According to ML-r²SCAN+U shifted to the HSE06 gap, Ca$_3$MgIrO$_6$ in C2/c has an optical absorption coefficient for vertical transitions at a wavelength of 589 nm of 10.8 per μm.

According to ML-DFT (r2SCAN), NiPd$_2$Mg in Fm-3m has an absolute value of the spin polarization at E$_F$ of 38.3 %.

At the ML-DFT (r2SCAN) level, Ca2Y2O5 in C2/m shows an ionic dielectric constant of 12.5.

At the ML-DFT (r2SCAN) level, NiAg$_3$Zn$_2$ in Cmmm shows a ⟨ε$_2$^inter⟩ (800–2500 nm) of 28.6.

At the ML-r²SCAN + spin-orbit coupling level, RbNaSe in Pnma shows a conduction band spin-splitting energy of 0.0 meV.

At the ML-DFT (r2SCAN) level, Fr$_2$CaO$_2$ in I4/mmm shows an integrated molar absorption coefficient of the strongest IR band of 1280 km/mol.

At the ML-DFT (r2SCAN) level, RhPtFeGa in F-43m shows a DOS at E$_F$ with SOC of 0.88 per eV per atom.

According to ML-DFT (r2SCAN), La$_{12}$VCr$_3$Pd$_4$ in P-4m2 has a figure of merit ρ$_{0λ}$ of 36.5 ×10⁻¹⁶ Ω m².

According to ML-DFT (r2SCAN), LiErGa$_3$Ge$_4$Pd$_6$ in P-1 has a maximum Drude plasma frequency of 4.55 eV.

According to ML-DFT (r2SCAN), Ba$_2$Pb$_4$GeSb$_3$ in Pnnm has an imaginary part of the interband dielectric function at 5 eV of 5.47.

At the ML-DD-RSH-CAM level, a tellurium-for-bismuth substitution in DyBi$_2$O$_4$I in P4/mmm (remark: further charges may be stable; 4f levels left out) shows a (0/+) charge transition level below the CBM of 0.50 eV.

At the ML-r²SCAN+rVV10 level, Sr$_4$Pd$_2$Bi$_5$ in P2/m shows a N(E$_F$) of 0.376 per eV per atom.